Estimated by a model fitted to DFT

rhombohedral LaAlO3, N occupying one O site immediately neighbouring substitutional Ag on the Al site by surrogate HSE06 → binding energy (positive if they attract) (between neutral defects) 1.42 eV
argutite (GeO2), Ag_Ge-Ca_Ge complex by ML-estimated HSE06 → energy released by the reaction Ag_Ge(0) + Ca_Ge(0) → Ag_Ge–Ca_Ge(0) 1.38 eV